Surrogate-model predictions

2H-molybdenum disulfide, selenium–germanium defect pair (Se_S–Ge_Mo); ML-DFT-HSE06; binding energy (positive if they attract) (between neutral defects): -0.05 eV
3C-SiC (F-43m), Cl on C's site next to interstitial H; ML-DFT-HSE06; binding energy (positive if they attract) (Cl_C(+1) + H_i(-1) → Cl_C–H_i(0)): 1.48 eV
diamond cubic Si (Fd-3m), Pd on Si's site next to interstitial Ni; ML-estimated DFT-HSE06; binding energy (positive if they attract) (Pd_Si(-1) + Ni_i(0) → Pd_Si–Ni_i(-1)): 0.53 eV
wurtzite zinc oxide (P6₃mc, No. 186), lutetium–fluorine defect pair (Lu_Zn–F_O); ML-predicted DFT-HSE06; binding energy (positive if they attract) (F_O(+1) + Lu_Zn(+1) → F_O–Lu_Zn(+2)): -0.59 eV
zinc-blende SiGe (F-43m), N on Ge's site next to Sb on Si's site, an ordered alloy; surrogate DFT-HSE06; binding energy (positive if they attract) (N_Ge(-1) + Sb_Si(+1) → N_Ge–Sb_Si(0)): 1.29 eV
monoclinic hafnium oxide, selenium–aluminum defect pair (Se_O–Al_Hf); estimated DFT-HSE06; binding energy (positive if they attract) (between neutral defects): 2.46 eV
2H-WS2 (P63/mmc), Mo on W's site next to Y on W's site; ML-DFT-HSE06; binding energy (positive if they attract) (Fermi level at the conduction band's bottom): -0.1 eV
monoclinic gallium oxide, beryllium–carbon defect pair (Beᵢ–C_O); surrogate DFT-HSE06; binding energy (positive if they attract) (between neutral defects): 3.52 eV
monoclinic ZrO2 (P21/c), C on Zr's site next to Sr on Zr's site; ML-DFT-HSE06; binding energy (positive if they attract) (C_Zr(+1) + Sr_Zr(0) → C_Zr–Sr_Zr(+1)): 1.73 eV
alpha-alumina, rhenium–rhenium defect pair (Re_Al–Re_Al); ML-predicted DFT-HSE06; binding energy (positive if they attract) (Re_Al(+3) + Re_Al(+3) → Re_Al–Re_Al(+6)): -3.02 eV
disilicon dinitride oxide (Si₂N₂O) (Cmc2₁, No. 36), lithium–nitrogen defect pair (Liᵢ–N_O); ML-DFT-HSE06; binding energy (positive if they attract) (Fermi level at the conduction band's bottom): -0.25 eV
alpha-quartz silica, complex formed by an interstitial vanadium atom and magnesium at the silicon position; estimated DFT-HSE06; binding energy (positive if they attract) (Fermi level at the valence band's top): 1.63 eV
zinc-blende indium phosphide (F4̄3m, No. 216), phosphorus–gallium defect pair (P_In–Ga_In); ML-DFT-HSE06; binding energy (positive if they attract) (between neutral defects): 0.09 eV
rutile germanium dioxide (P4₂/mnm, No. 136), beryllium–arsenic defect pair (Be_Ge–As_Ge); ML-DFT-HSE06; binding energy (positive if they attract) (between neutral defects): 3.58 eV
boron nitride (BN) (F4̄3m, No. 216), lithium–vacancy defect pair (Liᵢ–V_N); surrogate DFT-HSE06; binding energy (positive if they attract) (v_N(-1) + Li_i(+1) → v_N–Li_i(0)): 3.78 eV
cubic Sc2O3 (#206), Na substituting for Sc paired with As substituting for O; ML-DFT-HSE06; binding energy (positive if they attract) (As_O(+2) + Na_Sc(-2) → As_O–Na_Sc(0)): 1.89 eV
wurtzite aluminum nitride (P6₃mc, No. 186), sodium–hydrogen defect pair (Naᵢ–Hᵢ); ML-estimated DFT-HSE06; binding energy (positive if they attract) (H_i(+1) + Na_i(+1) → H_i–Na_i(+2)): -0.3 eV
zinc-blende boron arsenide, hydrogen–scandium defect pair (Hᵢ–Sc_B); surrogate DFT-HSE06; binding energy (positive if they attract) (Fermi level at mid-gap): 0.44 eV
sphalerite zinc selenide, nitrogen–calcium defect pair (N_Se–Ca_Zn); surrogate DFT-HSE06; binding energy (positive if they attract) (Fermi level at mid-gap): 0.43 eV
zinc-blende gallium phosphide (F4̄3m, No. 216), scandium–barium defect pair (Sc_Ga–Ba_Ga); estimated DFT-HSE06; binding energy (positive if they attract) (Ba_Ga(0) + Sc_Ga(0) → Ba_Ga–Sc_Ga(0)): 0.11 eV
rutile titanium dioxide, strontium–aluminum defect pair (Sr_Ti–Al_Ti); ML-estimated DFT-HSE06; binding energy (positive if they attract) (Al_Ti(-1) + Sr_Ti(0) → Al_Ti–Sr_Ti(-1)): 0.65 eV
cubic diamond (carbon), selenium–nitrogen defect pair (Se_C–N_C); ML-DFT-HSE06; binding energy (positive if they attract) (between neutral defects): 2.29 eV
β-silicon nitride, chromium–zinc defect pair (Crᵢ–Zn_Si); ML-predicted DFT-HSE06; binding energy (positive if they attract) (Zn_Si(-1) + Cr_i(+2) → Zn_Si–Cr_i(+1)): 2.82 eV
zinc-blende ZnTe, lutetium–silver defect pair (Lu_Zn–Ag_Zn); estimated DFT-HSE06; binding energy (positive if they attract) (Ag_Zn(-1) + Lu_Zn(+1) → Ag_Zn–Lu_Zn(0)): 0.35 eV
cubic yttrium oxide (Ia3̄, No. 206), carbon–sodium defect pair (Cᵢ–Na_Y); surrogate DFT-HSE06; binding energy (positive if they attract) (Na_Y(-2) + C_i(-2) → Na_Y–C_i(-4)): -1.15 eV
A-type lanthanum oxide, selenium–carbon defect pair (Se_O–C_O); ML-estimated DFT-HSE06; binding energy (positive if they attract) (C_O(+6) + Se_O(0) → C_O–Se_O(+6)): 1.25 eV
zinc-blende gallium arsenide, phosphorus–magnesium defect pair (P_As–Mg_Ga); estimated DFT-HSE06; binding energy (positive if they attract) (Mg_Ga(-1) + P_As(0) → Mg_Ga–P_As(-1)): 0.19 eV
InGaZnO4 (P2/m), Nb on In's site next to Sr on Ga's site, an ordered alloy; ML-DFT-HSE06; binding energy (positive if they attract) (Fermi level at mid-gap): 0.73 eV
hexagonal gallium nitride, sodium–hafnium defect pair (Na_Ga–Hf_Ga); ML-estimated DFT-HSE06; binding energy (positive if they attract) (between neutral defects): 3.32 eV